# Estimates from a network trained on simulations for real and hypothetical materials (not calculations)

According to ML-HSE06, Ac2Ti2V4TeO16 in P-1, triclinic has a predicted bandgap energy of 2.35 eV. At the ML-r²SCAN with HSE06 band edges level, substitutional Ga on the C site (GaC) in silicon carbide (SiC) in P3m1, trigonal (optimal growth conditions for forming the defect) (remark: further charges may be stable) shows a formation energy ΔEf with the Fermi level at the center of the bandgap of 6.83 eV. At the ML-r2SCAN level, Ta2Se on InGaP2(001) shows a specific interfacial energy of 0.12 J m⁻². According to ML-r²SCAN+rVV10, H-phase Ti2AlN(0001) on orthorhombic PtGe(101) (remark: this method failed a lab check) has a work of separation (WoS) of 4.52 J m⁻². According to ML-r2SCAN, the VIr/H-terminated diamond(001) interface has a specific interfacial energy of 2.97 J m⁻². At the ML-r2SCAN level, the crystalline V3TaN4/a-Al2O3 interface, with 2 O/nm² at the interface (remark: a learned potential made the glass; this method failed a lab check) shows an EWF of 4.34 eV. According to ML-HSE06, BaSrIn2Se5 in I4/mcm, tetragonal has a static εr of 18.3. According to ML-r²SCAN with hybrid band edges, Ge7Sn with an a-Mg0.8P0.2O1.3 overlayer (remark: a learned potential made the glass; this method failed a lab check) has a conduction band discontinuity ΔEc (positive if higher in Mg0.8P0.2O1.3) of 3.54 eV.